Predictions of a model fitted to DFT for known or invented materials

[ML-r2SCAN+rVV10] Pb2HfS4 in Imma: bulk modulus K = 57 GPa
[ML-r2SCAN+rVV10 with HSE06 band edges] Co2Si(001) contact to BaCu2Se2(001) (remark: this method failed a lab check): n-type Schottky barrier = 1.17 eV
[ML-r2SCAN] Sn0.59Cu0.31Hf0.1 glass (remark: a learned potential made the glass): dens. = 8.08 g/cm^3
[ML-r2SCAN] PdSn4/AlGaN2(0001) Schottky contact: energy per unit interface area = 1.27 J m-2
[ML-r2SCAN with hybrid band edges] amorphous Si0.9Sr0.1O1.9/ML WS2 gate stack (remark: a learned potential made the glass; this method failed a lab check): ΔE_c (insulator relative to the semiconductor) = 2.55 eV
[ML-r2SCAN] La2Pd15Cd2 in R-3m, (0001) surface: electron work function = 4.11 eV
[ML-HSE06] RbFeCoPoBr9 in P63/mmc, (10-14) surface, from the bulk band edges: VBM depth below vacuum = 7.07 eV
[ML-r2SCAN] Sr2In3ZnSn4 in R-3: bulk modulus K = 40.6 GPa
[ML-RPBE] ordered Al0.75Ga0.25P(100) surface in P-43m: DFT (RPBE) adsorption energy for N* = 0.64 eV
[ML-r2SCAN+rVV10 with HSE06 band edges] Ti2O(0001) contact to 4H SiC(10-10) (remark: this method failed a lab check): n-type Schottky barrier = 1.60 eV
[ML-r2SCAN and r2SCAN+rVV10] Ra2Sr5Se6S in Pmm2: static relative permittivity = 11.0
[an ML model of a learned potential] amorphous Se0.53As0.4Sb0.07: dens. = 4.41 g/cm^3